compound & functional & remark & result \\
\hline
AlSb/GaAs0.625P0.375 heterostructure, strained to GaSb (001) & ML-HSE06 + SOC & this method failed a lab check & valence-band offset (AlSb minus GaAs0.625P0.375) -0.1 eV \\
GaAs0.5P0.4375Sb0.0625/Hg0.1875Zn0.1875Mg0.625S heterostructure, strained to GaAs (001) & ML-HSE06 + SOC & this method failed a lab check & valence-band offset (GaAs0.5P0.4375Sb0.0625 minus Hg0.1875Zn0.1875Mg0.625S) 1.8 eV \\
GaAs/In0.25Al0.75As0.5Sb0.5 heterostructure, strained to InP (001) & ML-HSE06 + SOC & this method failed a lab check & valence-band offset (GaAs minus In0.25Al0.75As0.5Sb0.5) 0.0 eV \\
ZnSe/InAs0.3125P0.6875 heterostructure, strained to InP (001) & ML-HSE06 + SOC & this method failed a lab check & valence-band offset (ZnSe minus InAs0.3125P0.6875) -0.5 eV \\
In0.6875Al0.3125As/Hg0.1875Zn0.5625Cd0.25S0.4375Se0.4375Te0.125 heterostructure, strained to Ge (001) & ML-HSE06 + SOC & this method failed a lab check & valence-band offset (In0.6875Al0.3125As minus Hg0.1875Zn0.5625Cd0.25S0.4375Se0.4375Te0.125) 0.7 eV \\
In0.5625Al0.4375As0.9375Sb0.0625/MgSe heterostructure, strained to GaSb (001) & ML-HSE06 + SOC & this method failed a lab check & valence-band offset (In0.5625Al0.4375As0.9375Sb0.0625 minus MgSe) 1.7 eV \\
InAs0.875Sb0.125/In0.25Al0.75As heterostructure, strained to InP (110) & ML-HSE06 + SOC & this method failed a lab check & valence-band offset (InAs0.875Sb0.125 minus In0.25Al0.75As) 0.7 eV \\
InAs0.3125P0.6875/Zn0.4375Mg0.5625Se heterostructure, strained to InP (110) & ML-HSE06 + SOC & this method failed a lab check & valence-band offset (InAs0.3125P0.6875 minus Zn0.4375Mg0.5625Se) 1.2 eV \\
In0.125Al0.875N/Mg0.125Cd0.125Zn0.75O on GaN(0001) & ML-HSE06 + SOC & this method failed a lab check & valence-band offset (In0.125Al0.875N minus Mg0.125Cd0.125Zn0.75O) -0.5 eV \\
ZnS0.3125Se0.6875/Zn0.375Cd0.625S heterostructure, strained to GaAs (110) & ML-HSE06 + SOC & this method failed a lab check & valence-band offset (ZnS0.3125Se0.6875 minus Zn0.375Cd0.625S) 0.5 eV \\
GaSb/Hg0.3125Zn0.125Cd0.375Mg0.1875Se heterostructure, strained to InAs (001) & ML-HSE06 + SOC & this method failed a lab check & valence-band offset (GaSb minus Hg0.3125Zn0.125Cd0.375Mg0.1875Se) 1.3 eV \\
AlAs0.0625P0.9375/In0.125Ga0.875As0.75Sb0.25 heterostructure, strained to Al0.125Ga0.875P (110) & ML-HSE06 + SOC & this method failed a lab check & valence-band offset (AlAs0.0625P0.9375 minus In0.125Ga0.875As0.75Sb0.25) -1.8 eV \\
In0.0625Al0.9375P/GaP heterostructure, strained to GaAs (001) & ML-HSE06 + SOC & this method failed a lab check & valence-band offset (In0.0625Al0.9375P minus GaP) -0.6 eV \\
Zn0.4375Cd0.5625Se/Hg0.125Mg0.875S heterostructure, strained to GaAs (110) & ML-HSE06 + SOC & this method failed a lab check & valence-band offset (Zn0.4375Cd0.5625Se minus Hg0.125Mg0.875S) 1.3 eV \\
GaAs0.375Sb0.625/In0.4375Ga0.5625As0.9375Sb0.0625 heterostructure, strained to In0.55Ga0.45As (001) & ML-HSE06 + SOC & this method failed a lab check & valence-band offset (GaAs0.375Sb0.625 minus In0.4375Ga0.5625As0.9375Sb0.0625) 0.4 eV \\
In0.8125Al0.1875As0.5625P0.4375/AlAs0.5625Sb0.4375 heterostructure, strained to InP (001) & ML-HSE06 + SOC & this method failed a lab check & valence-band offset (In0.8125Al0.1875As0.5625P0.4375 minus AlAs0.5625Sb0.4375) -0.2 eV \\
AlAs0.875Sb0.125/AlAs heterostructure, strained to In0.125Ga0.875As (001) & ML-HSE06 + SOC & this method failed a lab check & valence-band offset (AlAs0.875Sb0.125 minus AlAs) 0.2 eV \\
Ge0.875Sn0.125/Sn heterostructure, strained to Ge (110) & ML-HSE06 + SOC & this method failed a lab check & valence-band offset (Ge0.875Sn0.125 minus Sn) 0.1 eV \\
GaAs0.0625Sb0.9375/In0.875Ga0.125As heterostructure, strained to InAs (001) & ML-HSE06 + SOC & this method failed a lab check & valence-band offset (GaAs0.0625Sb0.9375 minus In0.875Ga0.125As) 0.5 eV \\
Hg0.5625Zn0.4375S/Al0.625Ga0.375As0.625Sb0.375 heterostructure, strained to GaAs (001) & ML-HSE06 + SOC & this method failed a lab check & valence-band offset (Hg0.5625Zn0.4375S minus Al0.625Ga0.375As0.625Sb0.375) -1.2 eV \\
InAs0.25P0.75/In0.9375Al0.0625As heterostructure, strained to InP (001) & ML-HSE06 + SOC & this method failed a lab check & valence-band offset (InAs0.25P0.75 minus In0.9375Al0.0625As) -0.4 eV \\
AlAs0.9375Sb0.0625/GaAs heterostructure, strained to In0.25Al0.75P (001) & ML-HSE06 + SOC & this method failed a lab check & valence-band offset (AlAs0.9375Sb0.0625 minus GaAs) -0.4 eV \\
Al0.3125Ga0.6875As0.9375P0.0625/Zn0.125Mg0.875S0.875Se0.125 on Si0.25Ge0.75(001) & ML-HSE06 + SOC & this method failed a lab check & valence-band offset (Al0.3125Ga0.6875As0.9375P0.0625 minus Zn0.125Mg0.875S0.875Se0.125) 2.2 eV \\
In0.4375Ga0.5625As/In0.6875Al0.3125As heterostructure, strained to In0.875Al0.125As (001) & ML-HSE06 + SOC & this method failed a lab check & valence-band offset (In0.4375Ga0.5625As minus In0.6875Al0.3125As) 0.3 eV \\